{"compound": "trigonal CuAsO", "space_group": "P-3m1, no. 164", "method": "ML-DFT (r2SCAN)", "rigidity modulus [GPa]": 17.3}
{"compound": "a-ZrO2 covered by Tl3Lu, with 2 O/nm² at the interface", "method": "ML-DFT (r2SCAN)", "remark": "a learned potential made the glass; this method failed a lab check", "metal gate effective work function [eV]": 3.66}
{"compound": "HfSi2 contact to ZnS(110)", "method": "ML-DFT (r2SCAN)", "interface energy E_int [J m-2]": 0.21}
{"compound": "rhombohedral GaNaCs2F6", "space_group": "R-3m, no. 166", "system": "temp. 300 K", "method": "ML-DFT (r2SCAN)", "κ_lat without phonon-isotope scattering [W/m-K]": 1.23}
{"compound": "ZnSe/Al0.5625Ga0.4375As on GaAs(001)", "method": "ML-HSE06 + spin-orbit coupling", "remark": "this method failed a lab check", "ΔEv (ZnSe relative to Al0.5625Ga0.4375As) [eV]": -0.66}
{"compound": "orthorhombic Bi3NaO4Cl2", "space_group": "Amm2, no. 38", "method": "ML-DFT (r2SCAN)", "mh* [m_e]": 2.35}
{"compound": "tetragonal WV2Si2", "space_group": "P4/mbm, no. 127", "method": "ML-DFT (r2SCAN)", "remark": "without LO-TO splitting", "top zone-centre optical mode [cm^-1]": 492}
{"compound": "rhombohedral Zn14Ru3Y2(01-15) surface", "space_group": "R-3m, no. 166", "method": "ML-DFT (r2SCAN)", "specific surface energy [J m-2]": 1.42}
{"compound": "amorphous germanium-silicon-tellurium (16 at.% Ge, 15 at.% Si and 69 at.% Te)", "method": "ML-hybrid DFT (HSE06)", "remark": "a learned potential made the glass", "predicted electronic gap not counting tail states [eV]": 1.41}
{"compound": "amorphous Sr34Al30Fe27Si9 oxide", "method": "ML-r2SCAN+rVV10", "remark": "a learned potential made the glass", "formation energy relative to the pure elements [eV/atom]": -2.98}
{"compound": "GaSb/MgSe heterostructure on a (001) CdSe substrate", "method": "ML-HSE06 + spin-orbit coupling", "remark": "this method failed a lab check", "ΔEv (GaSb relative to MgSe) [eV]": 2.30}
{"compound": "ML GeS supported on Sb(01-12)", "method": "ML-r2SCAN+rVV10", "Wad (unrelaxed) [J m-2]": 0.40}